Ho5Mg5B12Se2O2 (R-3m), (0001) surface
functional: ML-DFT (r2SCAN)
vacuum work function: 4.4 eV

amorphous Y–Hf–B–O (23 at.% Y, 11.3 at.% Hf, 3.4 at.% B and 62.3 at.% O)
functional: ML-r2SCAN+rVV10
remark: a learned potential made the glass
density: 6.4 g/cm³

F2NRbSr2 (No. 164)
functional: ML-r2SCAN+rVV10
average electron effective mass: 0.4 mₑ

CuC10O2N2H8S2 (P-1), (111) surface, from the bulk band edges
functional: ML-DFT (r2SCAN)
ionisation energy: 5.6 eV

film of cubic FeS2(100) on orthorhombic CoAsS(010)
functional: ML-r2SCAN+rVV10 with HSE06 band edges
valence-band offset (FeS2 minus CoAsS): -0.5 eV

Ru2B3 on top of β-Ga2O3(100)
functional: ML-DFT (r2SCAN)
interfacial energy γ: 1.0 J/m²

Ni3Si (No. 10)
functional: ML-DFT (r2SCAN)
G: 81 GPa

Cu3Au(111) on Al2O3(11−20) (corundum structure)
functional: ML-r2SCAN+rVV10 with HSE06 band edges
n-type Schottky barrier: 3.4 eV

Zn0.875Cd0.125Se/Al0.625Ga0.375As interface, strained to GaAs (001)
functional: ML-HSE06+SOC
remark: this method failed a lab check
valence-band offset (Zn0.875Cd0.125Se minus Al0.625Ga0.375As): -0.6 eV

BiSn2Sr2 (201) (No. 127)
functional: ML-r2SCAN+rVV10
E_surf: 0.6 J/m²

amorphous Ta–Si–Sc–O (14 at.% Ta, 9.7 at.% Si, 8.8 at.% Sc and 67.5 at.% O)
functional: ML-DFT (r2SCAN)
remark: a learned potential made the glass
energy of formation per atom: -3.1 eV per atom

NaSbO3/CaHfO3 on SrTiO3(001)
functional: an ML model of a dielectric-dependent hybrid+SOC
remark: this method failed a lab check
conduction-band offset (CaHfO3 minus NaSbO3): 3.9 eV

amorphous AlH (atomic ratio Al:H = 76:24, density 2.102 g/cm³)
functional: ML-r2SCAN+rVV10
remark: a learned potential made the glass
elastic modulus: 85 GPa

BeGd2S4 (No. 227), neutral missing S atom, S-rich conditions
functional: ML-r2SCAN+rVV10
E_form: 3.7 eV

AsBaF7 (No. 2)
functional: ML-hybrid DFT (HSE06)
electronic contribution to the dielectric constant: 2.1

Fe3Si on top of InAlAs2(110)
functional: ML-DFT (r2SCAN)
interfacial energy γ: 2.1 J/m²

R3m Sb2TeSe2(0001) on Fm-3m CaF2(111)
functional: ML-r2SCAN+rVV10 with HSE06 band edges
valence-band offset (Sb2TeSe2 minus CaF2): 4.6 eV

amorphous Hf–Mg–Sr–O (21.6 at.% Hf, 10.2 at.% Mg, 7.5 at.% Sr and 60.8 at.% O)
functional: ML-r2SCAN+rVV10
remark: a learned potential made the glass
elastic modulus: 116 GPa

O8V3Zn (112) (No. 25)
functional: ML-DFT (r2SCAN)
ionisation energy: 6.1 eV

Cd0.125Mg0.875Se0.875Te0.125/InP on CdS0.125Se0.875(001)
functional: ML-HSE06+SOC
remark: this method failed a lab check
conduction-band offset (InP minus Cd0.125Mg0.875Se0.875Te0.125): -0.7 eV

O7Ta2Tc (No. 119), missing Ta atom, at the allowed chemical potentials that minimize its formation energy
functional: ML-r2SCAN with HSE06 band edges
remark: further charges may be stable
formation energy for EF in the middle of the band gap: 4.7 eV

B20N20O6Ti3 (No. 1)
functional: ML-DFT (r2SCAN)
estimated band gap: 1.0 eV

AsS2Tm3 (No. 71)
functional: ML-r2SCAN+rVV10
bulk modulus: 103 GPa

FeMg2 (0001) (No. 164)
functional: ML-DFT (r2SCAN)
E_surf: 0.8 J/m²

Ni2In on H-terminated diamond(001)
functional: ML-r2SCAN with HSE06 band edges
remark: this method failed a lab check
n-type Schottky barrier: 4.8 eV

amorphous SiO2/HfO2 with an oxide layer of Ce, at 3.6×10¹⁴ cations/cm²
functional: ML-DFT (r2SCAN)
remark: a learned potential made the glass; this method failed a lab check; the HfO2 is largely crystalline
shift in threshold voltage: -0.49 V

Ac2BiK3S6 (No. 12)
functional: ML-r2SCAN+rVV10
average electron effective mass: 1.0 mₑ

NiTiB glass (atomic ratio Ni:Ti:B = 51:14:35)
functional: ML-DFT (r2SCAN)
remark: a learned potential made the glass; the modulus is about 15% above a fully relaxed glass's
elastic modulus: 182 GPa

Ag14Cs6Li7Sb9 (No. 148)
functional: ML-r2SCAN+rVV10
G: 15 GPa

4H-SiC covered by amorphous Hf0.7Ca0.3S1.7
functional: ML-r2SCAN with hybrid band edges
remark: a learned potential made the glass; this method failed a lab check
conduction-band offset (Hf0.7Ca0.3S1.7 minus 4H-SiC): 0.2 eV

MoTe2 monolayer covered by amorphous B0.8Al0.2O1.5
functional: ML-r2SCAN with hybrid band edges
remark: a learned potential made the glass; this method failed a lab check
conduction-band offset (B0.8Al0.2O1.5 minus MoTe2): 2.7 eV

δ-Ni2Si(001)/tetragonal ZnGa2Se4(100) interface
functional: ML-r2SCAN+rVV10
remark: this method failed a lab check
work of separation per unit area: 1.3 J/m²